These calculated values have been blurred a little, so none is exact

Task: estimate the approximate HSE06 result for F on O's site next to Hf on In's site in crystalline InGaZnO4, with Ga and Zn ordered in rows.
Answer: binding energy (positive if they attract) (between neutral defects) -0.29 eV

Q: What does approximate HSE06 give for the S_Si-Sn_Si pair in diamond cubic Si?
A: The neutral binding energy is -0.24 eV.